Estimates for ideal, clean interfaces

Pb(111)/α-MoB-type MoB(112) stack; ML-r²SCAN+rVV10 (remark: this method has passed no lab check, and failed one on pairs that react); work of separation: 1.7 J/m2
Fd-3m ZrMo2(111) on Pm-3m Sc3InN(100); ML-r²SCAN+rVV10; work of separation: 3.3 J/m2